Neural-network predictions for materials that may not exist (not calculations).

When Ta7MoSi16(101) [P222] is calculated with ML-r2SCAN, the E_surf is 1.99 J m⁻².